| crystal | theory | remark | result |
|---|---|---|---|
| non-crystalline GeON (36.7 at.% Ge, 43 at.% O and 20.3 at.% N) | ML-HSE06 hybrid DFT | a learned potential made the glass | predicted bandgap with tail states 3.4 eV |
| non-crystalline As-Te-S-Ge (44 at.% Te, 6 at.% S and 3 at.% Ge, balance As) | ML-HSE06 hybrid DFT | a learned potential made the glass | predicted gap without tail states 1.4 eV |
| non-crystalline Te-As-Ga (19 at.% As and 6 at.% Ga, balance Te) | ML-r2SCAN+D3 | a learned potential made the glass | predicted gap without tail states 0.9 eV |
| non-crystalline S-Ga-Se-Si (29 at.% Ga, 13 at.% Se and 7 at.% Si, balance S) | ML-HSE06 hybrid DFT | a learned potential made the glass | predicted gap without tail states 3.0 eV |
| non-crystalline silicon lanthanum tantalum oxide (Si₀.₃₅La₀.₃₄Ta₀.₃₁O₁.₉₈₅) | ML-HSE06 hybrid DFT | a learned potential made the glass | predicted bandgap with tail states 5.3 eV |
| non-crystalline Se-As (48 at.% As, balance Se) | ML-r2SCAN+D3 | a learned potential made the glass | predicted gap without tail states 1.6 eV |
| amorphous Si90Ta10 oxide | ML-HSE06 hybrid DFT | a learned potential made the glass | predicted bandgap with tail states 5.9 eV |
| amorphous Si40Sc40Sr20 oxynitride with 22% N | ML-HSE06 hybrid DFT | a learned potential made the glass | predicted bandgap with tail states 4.3 eV |
| non-crystalline Se-Te-Ge (33 at.% Te and 17 at.% Ge, balance Se) | ML-r2SCAN+D3 | a learned potential made the glass | predicted gap without tail states 1.3 eV |
| amorphous Si18Sb21Ge14Te28Se19 | ML-r2SCAN+D3 | a learned potential made the glass | predicted gap without tail states 1.2 eV |
| amorphous Si75Sb8Se11S6 | ML-HSE06 hybrid DFT | a learned potential made the glass | predicted gap without tail states 1.9 eV |
| non-crystalline strontium silicon titanium oxide (Sr₀.₅₅Si₀.₃₅Ti₀.₁O₁.₄₅) | ML-HSE06 hybrid DFT | a learned potential made the glass | predicted bandgap with tail states 4.9 eV |
| non-crystalline magnesium lanthanum oxide (Mg₀.₇₁La₀.₂₉O₁.₁₄₅) | ML-r2SCAN meta-GGA | a learned potential made the glass | predicted bandgap with tail states 3.6 eV |
| non-crystalline Se-S-Ge-Sb (33 at.% S, 24 at.% Ge and 10 at.% Sb, balance Se) | ML-HSE06 hybrid DFT | a learned potential made the glass | predicted gap without tail states 2.6 eV |
| non-crystalline Sb-Se-As-Ge (35 at.% Se, 19 at.% As and 11 at.% Ge, balance Sb) | ML-r2SCAN+D3 | a learned potential made the glass | predicted gap without tail states 1.2 eV |
| amorphous Ge27Sb15Se36Te22 | ML-HSE06 hybrid DFT | a learned potential made the glass | predicted gap without tail states 1.6 eV |
| non-crystalline Se-Sb-Ge-Mg (10 at.% Sb, 6 at.% Ge and 6 at.% Mg, balance Se) | ML-r2SCAN+D3 | a learned potential made the glass | predicted gap without tail states 1.4 eV |
| amorphous Si48La36Al11Ta5 oxide | ML-HSE06 hybrid DFT | a learned potential made the glass | predicted bandgap with tail states 5.7 eV |
| non-crystalline gallium aluminum strontium oxide (Ga₀.₆₃Al₀.₃₂Sr₀.₀₅O₁.₄₇₅) | ML-r2SCAN meta-GGA | a learned potential made the glass | predicted bandgap with tail states 3.4 eV |
| amorphous Mg66Ti20Ta14 oxynitride with 33% N | ML-r2SCAN meta-GGA | a learned potential made the glass | predicted bandgap with tail states 2.6 eV |
| non-crystalline Si-As (15 at.% As, balance Si) | ML-HSE06 hybrid DFT | a learned potential made the glass | predicted gap without tail states 2.0 eV |
| non-crystalline aluminum magnesium silicon scandium oxide (Al₀.₅₄Mg₀.₂₆Si₀.₁₅Sc₀.₀₅O₁.₄₄₅) | ML-HSE06 hybrid DFT | a learned potential made the glass | predicted bandgap with tail states 5.2 eV |
| non-crystalline S-As-Ge (29 at.% As and 20 at.% Ge, balance S) | ML-HSE06 hybrid DFT | a learned potential made the glass | predicted gap without tail states 2.5 eV |
| non-crystalline As-Ge-Al-S (22 at.% Ge, 20 at.% Al and 6 at.% S, balance As) | ML-HSE06 hybrid DFT | a learned potential made the glass | predicted gap without tail states 2.1 eV |
| non-crystalline Ge-Se-Te-Sb (26 at.% Se, 17 at.% Te and 8 at.% Sb, balance Ge) | ML-HSE06 hybrid DFT | a learned potential made the glass | predicted gap without tail states 1.4 eV |
| amorphous Si60Y33Ti7 oxynitride with 14% N | ML-HSE06 hybrid DFT | a learned potential made the glass | predicted bandgap with tail states 4.0 eV |
| amorphous Sb10Ga20Ge18Se17Te35 | ML-r2SCAN+D3 | a learned potential made the glass | predicted gap without tail states 1.3 eV |
| non-crystalline Se-Sb (38 at.% Sb, balance Se) | ML-HSE06 hybrid DFT | a learned potential made the glass | predicted gap without tail states 1.5 eV |
| amorphous La65Si35 oxynitride with 24% N | ML-r2SCAN meta-GGA | a learned potential made the glass | predicted bandgap with tail states 3.1 eV |
| non-crystalline silicon aluminum oxide (Si₀.₉₆Al₀.₀₄O₁.₉₈) | ML-HSE06 hybrid DFT | a learned potential made the glass | predicted bandgap with tail states 6.3 eV |
| non-crystalline tellurium tantalum scandium oxide (Te₀.₇₁Ta₀.₂₁Sc₀.₀₈O₂.₀₆₅) | ML-r2SCAN meta-GGA | a learned potential made the glass | predicted bandgap with tail states 2.6 eV |
| non-crystalline Te-Sb-Si-Ge (34 at.% Sb, 14 at.% Si and 10 at.% Ge, balance Te) | ML-r2SCAN+D3 | a learned potential made the glass | predicted gap without tail states 1.0 eV |